Machine-learning estimates, not calculations

At the ML-estimated r²SCAN+rVV10 level, Pnma PtSi(101) on P63/mmc Lu(10-10) shows a work of separation (WoS) of 3.79 J/m2.
At the ML-estimated r²SCAN+rVV10 level, a hexagonal ZnO(0001)A/trigonal AgScSe2(10-10) junction shows a work of separation (WoS) of 1.22 J/m2.
According to ML-estimated r²SCAN+rVV10, a rock-salt InTe(110)/NaCl-type ThGe(100) junction has a work of separation (WoS) of 1.15 J/m2.
At the ML-estimated r²SCAN+rVV10 level, a tetragonal CuMnAs(100)/rhombohedral CuRhO2(10-11) junction (remark: this method failed a lab check: work of separation) shows a work of separation (WoS) of 2.12 J/m2.